Surrogate-model predictions

hexagonal NbB2(0001) on orthorhombic InS(100) by ML-predicted r2SCAN+rVV10 (remark: this method failed a lab check: work of separation) → work of separation 2.92 J/m²
rutile-type IrO2(110) on polar orthorhombic ZrO2(100) by ML-predicted r2SCAN+rVV10 (remark: this method failed a lab check: work of separation) → work of separation 1.83 J/m²